These calculated values have been blurred a little, so none is exact.

For a film of Fd3̄m Lu₂Sn₂O₇(110) on Fd3̄m Ge(110), the approximate r2SCAN+rVV10 with HSE06 band edges Ev(Lu₂Sn₂O₇) - Ev(Ge) is about -3.2 eV.
When the (101̄1) ruthenium grain boundary containing an interstitial sulfur impurity in cavity 2 is treated with approximate LDA (VASP, on a learned potential's structure, mesh ang: 32), the average segregation energy per defect is about -1.37 eV.
With exchange and correlation described by approximate r2SCAN, the E(solute at interface) − E(solute in bulk In₀.₅Ga₀.₅As) for Cu_i at the In₀.₅Al₀.₅As/In₀.₅Ga₀.₅As(001) heterointerface (0.72·10¹⁴ at./cm²) is 0.0 eV.
Going by approximate HSE06, the max. ETS over solute jumps for Sn migration by the vacancy mechanism in C (Fd-3m, diamond-cubic, on C's site, paired with a vacancy of C, charge -2) (remark: r2SCAN's barrier changed by -0.90 eV from the smaller supercell to the larger, so it may not be converged in the cell's size) should be about 9.81 eV.
When Zr in Cu at 500 K is treated with approximate r2SCAN, the ΔG_seg at grain boundaries is about -1.16 eV.
Within the approximate PBE0 approximation, the double donor level (+/2+) above Ev for Y on Ca's site next to a vacancy of F in CaF2 (Fm-3m) takes the value about 7.29 eV.
For the (N_S + Ta_Mo) complex in molybdenite (MoS₂) (P6₃/mmc, #194), approximate HSE06 gives the E_bind for Fermi level at the conduction band minimum (energy cost of separating the pair) as -0.3 eV.
We report the approximate r2SCAN migration barrier for 3D percolation for migration of the B interstitial in cubic Nb (Im3̄m, #229, bcc) as 0.84 eV.
In approximate r2SCAN, the E_bind for (Cl_C–N_C)[2+] from Cl_C[+] + N_C[+] (energy cost of separating the pair) associated with the (Cl_C + N_C) complex in 4H-SiC is about 0.20 eV.
The Schottky barrier Φp obtained with approximate r2SCAN with HSE06 band edges for TaSi2 on BeTe(001) (remark: this method failed a lab check: a barrier's change between two contacts on one III–V crystal; this method failed a lab check: a barrier's change between two nitrides or other such compounds on Si or Ge) is 1.25 eV.
